Formula, Symmetry, Case, Theory, Surface energy [J m-2]
Y2Se3, R-3, (10-14) surface, ML-r2SCAN meta-GGA, 0.5